Estimated by a model fitted to DFT

α-silicon nitride-structured Si3N4 (10−10)–V (110) interface
functional: ML-r2SCAN+rVV10
remark: this method failed its lab check
ideal work of separation (W_sep): 3.52 J/m²

TaGe2 (0001) (P6222) on HfSe2 (0001) (P-3m1)
functional: ML-r2SCAN+rVV10
remark: this method failed a lab check: work of separation
separation work: 0.68 J/m²